Estimates, from a fitted model

For each compound: ML-estimated C13 [GPa]; ML-estimated Debye θ [K]
Ca₂TiF₈: 38 400
CeB₂Fe₂: 90 440
ZrSiPd₄: 140 290
PdC: 130 350
TiIn₂ (No. 180): 53 280
Al₅Si₃: 47 460
Ca(LiO)₂ (No. 164): 37 710
LiGdH₄: 22 460
NaSmF4: 47 360
BaZr₂Sb₂S₈: 24 240
C₀.₈Si₀.₂N: 100 1100
In0.67Sc0.33N: 110 430
Nb₄Te₁₁Tl₂: 18 150
Sr₂Ru₀.₈₅Fe₀.₁₅O₄: 80 430
Ge₀.₉Si₀.₁O₂: 44 420
Lu3Sn: 38 190
Eu₂YAl₄: 31 300
Cs₃TiNiI₆Br₃: 7.6 110
CaSb2Pt2: 90 170
Sn₂Te₃: 24 130
YAl₅: 40 430
AsZn₂: 50 260
CuCS₃: 24 250
CuTe₃: 29 190